Surrogate-model predictions for real and hypothetical materials:

Calculations on Cs2CrO4 [Pnma] with ML-DFT-r2SCAN yield a mean polar LO phonon energy of 22.6 meV.